Machine-learning estimates, not calculations

Q: What does ML-predicted hybrid DFT (HSE06) give for interstitial N next to interstitial N in cubic Y2O3 in Ia-3?
A: The association energy ((N(i)–N(i))⁺³ formed from N(i)⁺¹ + N(i)⁺², energy released on pairing) is 0.42 eV.

Q: What does estimated hybrid DFT (HSE06) give for the F–Si complex (FS–SiW) in 2H-WS2?
A: The association energy ((F(S)–Si(W))⁻¹ formed from F(S)⁰ + Si(W)⁻¹, energy released on pairing) is 1.67 eV.

Task: estimate the ML-estimated hybrid DFT (HSE06) result for the Ge–Si complex (GeC–SiC) in 4H-SiC in P63mc, #186.
Answer: association energy ((Ge(C)–Si(C))⁰ formed from Ge(C)⁰ + Si(C)⁰, energy released on pairing) -0.14 eV

Q: What does ML-DFT (r2SCAN) give for migration of the Y(Mo)–V(Mo) pair in bcc Mo?
A: The migration barrier is 1.61 eV.